Estimated by a model fitted to DFT

formula & functional & work of separation [J/m²] \\
\hline
P4/nmm WO$_3$(001)/Pbcn Rh$_2$O$_3$(100) interface & ML-predicted r2SCAN+rVV10 & 1.06 \\